Calculated results with some random noise added

approximate r2SCAN gives H migration by the interstitial mechanism in BN [F-43m] (zinc-blende, charge -1) a migration barrier in all three dimensions of 1.48 eV.

approximate HSE06 predicts that Cl on O's site next to Ge on Al's site in α-Al2O3 [R-3c] has a pair binding energy (Fermi level at the valence band maximum, energy cost of separating the pair) of -0.32 eV.